Surrogate-model predictions

The Nb_Zr-O_Zr pair in monoclinic ZrO2 was studied in ML-HSE06 (remark: shallow levels aren't counted), where its transition level below conduction band (+1/0) equals 2.15 eV. W at a site normally held by Ga in the first coordination shell of the Al_Ga substitutional defect in wurtzite GaN was studied in ML-HSE06 (remark: shallow levels aren't counted), where its depth of the +3/+2 level below the CBM equals 2 eV.